Rough figures, taken from calculations and perturbed at random

Calculations on Sr on Hf's site next to Ti on Hf's site in HfZrO4 (Pc) (an ordered alloy) with approximate HSE06 (remark: the host may rearrange around Sr_Hf–Ti_Hf(+1); a lower state of Sr_Hf–Ti_Hf(+1) may be missing; the host may rearrange around Sr_Hf–Ti_Hf(0)) yield a charge transition level (+1/0) below the conduction band minimum of 4.92 eV.